Task: estimate the ML-r²SCAN result for La<sub>12</sub>ThTl<sub>9</sub>Ga<sub>3</sub> intermetallic [No. 8].
Answer: shear modulus 24 GPa